At the ML-r2SCAN level, the (100) surface of Ac3Ta3CuBiO14 in P21, no. 4 (from the bulk band edges) shows an ionization potential of 3.86 eV.